Surrogate-model predictions

baddeleyite-type HfO$_{2}$, Se at the O position paired with a F interstitial | ML-predicted HSE (remark: shallow levels aren't counted) | (3+/+) defect level above the top of the valence band 1.41 eV
4H-SiC, P at the C position paired with a Cu interstitial | estimated HSE (remark: shallow levels aren't counted) | (2+/0) defect level above the top of the valence band 2.13 eV
diamond cubic Si, substitutional Al paired with substitutional Zn | ML-HSE | binding energy of the complex ((Al$_\text{Si}$-Zn$_\text{Si}$)′ from Al$_\text{Si}$′ + Zn$_\text{Si}^{×}$, isolated defects minus complex) 0.89 eV
α-GaN, Ba at the Ga position paired with Ba at the Ga position | ML-estimated HSE | binding energy of the complex ((Ba$_\text{Ga}$-Ba$_\text{Ga}$)$^{•}$ from Ba$_\text{Ga}^{×}$ + Ba$_\text{Ga}^{•}$, isolated defects minus complex) 1.03 eV
wurtzite ZnO in P63mc, Y on Zn's site next to interstitial Zn | surrogate HSE (remark: shallow levels aren't counted) | (3+/2+) defect level above the top of the valence band 2.2 eV
2H-WSe2 in P63/mmc, interstitial Cu next to interstitial W | ML-HSE | binding energy of the complex ((Cu$_\text{i}$-W$_\text{i}$)$^{•••}$ from Cu$_\text{i}^{•}$ + W$_\text{i}^{••}$, isolated defects minus complex) -0.57 eV
θ-Al$_{2}$O$_{3}$ in #12, As at the Al position paired with Na at the Al position | ML-HSE | binding energy of the complex ((As$_\text{Al}$-Na$_\text{Al}$)′′ from As$_\text{Al}^{×}$ + Na$_\text{Al}$′′, isolated defects minus complex) 0.25 eV
h-BN, Ga at the B position paired with Hf at the B position | ML-predicted HSE | binding energy of the complex (Fermi energy at mid-gap, isolated defects minus complex) 0.17 eV